crystal	symmetry	case	functional	remark	result
hexagonal Ti2BiC	P63/mmc, #194	-	ML-r2SCAN meta-GGA	-	bulk modulus B 131 GPa
orthorhombic TiCrSi	Pnma, #62	(121)-oriented surface	ML-GGA-PBEsol	-	WF 4.49 eV
hexagonal Sr2CaAl10Pd2Pt3	P63/mmc, #194	(10-10)-oriented surface	ML-r2SCAN meta-GGA	-	surface energy 1.16 J/m^2
rhombohedral K2TlRhCl6	R-3, #148	-	ML-r2SCAN+rVV10	-	m_e* 1.03 m₀
tetragonal BaZn2As2	I4/mmm, #139	(103)-oriented surface	ML-GGA-PBEsol	-	surface energy 0.50 J/m^2
orthorhombic Ba3As4	Fdd2, #43	-	ML-r2SCAN+rVV10	-	m_h* 1.60 m₀
orthorhombic AlBiAu2Se3S3	Imm2, #44	-	ML-r2SCAN meta-GGA	-	shear elastic modulus 13.7 GPa
amorphous La0.5Ti0.5Te1.07N0.46 on GaN	-	-	ML-r2SCAN with hybrid band edges	a learned potential made the glass; this method failed a lab check	CBO (insulator minus the semiconductor) 0.79 eV
Ir	Fm-3m	dilute Bi solute	ML-r2SCAN meta-GGA	-	solution enthalpy referenced to the pure solute element 2.98 eV
tetragonal KLiRaGeO4	I-4, #82	-	ML-HSE06 hybrid DFT	-	estimated band gap 5.37 eV
K3MgPaBr10	C2/m	-	ML-r2SCAN+rVV10	-	ΔH_f -1.79 eV per atom
monolayer MoSSe (Se side down) on PdBi2	-	-	ML-r2SCAN+rVV10 with HSE06 band edges	this method failed a lab check	Schottky barrier height for electrons 0.51 eV
cubic AlAs(100) contacted by α-Al(111), lattice match 2	-	-	ML-r2SCAN+rVV10 with HSE06 band edges	this method failed a lab check	Schottky barrier height for electrons 1.08 eV
rhombohedral Be2Al4B5PC	R3, #146	-	ML-r2SCAN meta-GGA	-	static relative permittivity 16.2
TaTiZn2AgPt2	P4/mbm	-	ML-r2SCAN meta-GGA	-	shear elastic modulus 63 GPa
trigonal MoIrAl3	P-3m1, #164	-	ML-r2SCAN meta-GGA	-	plasma frequency 4.43 eV